ZrCr₂ on 3C-SiC(110); ML-r2SCAN with HSE06 band edges (remark: this method failed a lab check); E_c − E_F at the interface: 0.5 eV
VNi2Ga on AlN(10-10); ML-r2SCAN with HSE06 band edges (remark: this method failed a lab check); E_c − E_F at the interface: 2.7 eV